formula & functional & remark & Schottky barrier height for electrons [eV] \\
\hline
InAlP$_2$(001) with a Pd$_3$B overlayer & ML-r2SCAN with HSE06 band edges & this method failed a lab check & 1.21 \\
InAlAs$_2$(001) with a HfSn overlayer & ML-r2SCAN with HSE06 band edges & this method failed a lab check & 0.46 \\
La2Ni3 on SiGe(001) & ML-r2SCAN with HSE06 band edges & this method failed a lab check & 0.46 \\
c-BN(001) with a TaC overlayer & ML-r2SCAN with HSE06 band edges & this method failed a lab check & 2.66 \\
ZrAs on diamond(001) & ML-r2SCAN with HSE06 band edges & this method failed a lab check & 4.20 \\
α-Ga$_2$O$_3$(0001) with an Yb overlayer & ML-r2SCAN with HSE06 band edges & this method failed a lab check & -0.08 \\
In$_2$AsP(001) with a Zr$_3$In overlayer & ML-r2SCAN with HSE06 band edges & this method failed a lab check & -0.14 \\
RuGa on CdSe(0001) & ML-r2SCAN with HSE06 band edges & this method failed a lab check & -0.17 \\
InAlP$_2$(110) with an YIr$_2$ overlayer & ML-r2SCAN with HSE06 band edges & this method failed a lab check & 0.94 \\
CdZnTe$_2$(001) with a Ni$_2$In overlayer & ML-r2SCAN with HSE06 band edges & this method failed a lab check & 0.62 \\
AlN(0001) with a Fe$_3$Pt overlayer & ML-r2SCAN with HSE06 band edges & this method failed a lab check & 2.99 \\
Si(001) with a NbCr$_2$ overlayer & ML-r2SCAN with HSE06 band edges & this method failed a lab check & 0.45 \\